rhombohedral CBaB2O6 (R-3) by ML-DFT-r2SCAN → mean electron mass 1.36 m_e
amorphous SiPYON (19.8 at.% Si, 10.4 at.% P, 3.3 at.% Y, 58.5 at.% O and 8 at.% N) by ML-r²SCAN+rVV10 (remark: a learned potential made the glass) → density 2.70 g/cm³
Nb, Ag at infinite dilution by ML-DFT-r2SCAN → heat of solution from its element 0.70 eV
Os(0001)/ML ZrNCl by ML-r²SCAN+rVV10 → unrelaxed work of separation 0.36 J/m²